Machine-learning estimates, not calculations

I4/mmm Hf<sub>3</sub>Te<sub>2</sub>(001) covered by I4/m Nb<sub>5</sub>Te<sub>4</sub>(110) by ML-estimated r2SCAN+rVV10 -> work of separation 0.4 J/m^2
P-1 HfZrO<sub>4</sub>(001) [baddeleyite (001)] covered by Fm-3m Ni(100) by ML-estimated r2SCAN+rVV10 (remark: this method failed a lab check: work of separation) -> work of separation 1.89 J/m^2
I4/mmm Sr<sub>4</sub>As<sub>2</sub>O(001) covered by P4<sub>2</sub>/ncm AuI(001) by ML-estimated r2SCAN+rVV10 -> work of separation 0.36 J/m^2
Pt(001) coating on Li<sub>3</sub>PO<sub>4</sub>(110) (lithiophosphate type) by ML-estimated r2SCAN+rVV10 (remark: this method failed a lab check: a work of adhesion's change between two substrates) -> work of separation 0.65 J/m^2
Pm-3m YbPd(110) on R-3m CuAlO2(01-12) by ML-estimated r2SCAN+rVV10 (remark: this method failed a lab check: work of separation) -> work of separation 1.36 J/m^2
Os(0001) coating on SiO<sub>2</sub>(110) (rutile structure) by ML-estimated r2SCAN+rVV10 (remark: this method failed a lab check: a work of adhesion's change between two substrates) -> work of separation 1.05 J/m^2
Pa-3 PdSb2(100) on Pm-3m ThTe(111) by ML-estimated r2SCAN+rVV10 -> work of separation 2.42 J/m^2
F-43m GaSb(110) covered by Fm-3m CoO(100) by ML-estimated r2SCAN+rVV10 -> work of separation 0.58 J/m^2
R-3m TlBiS<sub>2</sub>(10-14) covered by I4<sub>1</sub>/amd TaBO<sub>4</sub>(110) by ML-estimated r2SCAN+rVV10 -> work of separation 0.39 J/m^2
R-3c Cr<sub>2</sub>O<sub>3</sub>(01-12) covered by Fm-3m SrO(100) by ML-estimated r2SCAN+rVV10 -> work of separation 2.35 J/m^2
Pm-3m SmRh(110) on Pm-3m HoRh(110) by ML-estimated r2SCAN+rVV10 -> work of separation 3.22 J/m^2
Pm-3m TbZn(111) on P4/nmm ZrS(001) by ML-estimated r2SCAN+rVV10 -> work of separation 1.78 J/m^2
F-43m GaAs(111)B covered by P-3m1 PdTe<sub>2</sub>(0001) by ML-estimated r2SCAN+rVV10 (remark: this method failed a lab check: work of separation) -> work of separation 0.71 J/m^2
Pm-3n Mo<sub>3</sub>Ga(100) covered by Imm2 Cu<sub>2</sub>GeTe<sub>3</sub>(010) by ML-estimated r2SCAN+rVV10 -> work of separation 2.64 J/m^2
I4/mmm CsAuCl<sub>3</sub>(112) covered by P-6m2 NbN(10-12) by ML-estimated r2SCAN+rVV10 (remark: this method failed a lab check: work of separation) -> work of separation 2.67 J/m^2
Pnma YCuS<sub>2</sub>(100) covered by P4/mmm TiAl(101) by ML-estimated r2SCAN+rVV10 (remark: this method failed a lab check: work of separation) -> work of separation 1.33 J/m^2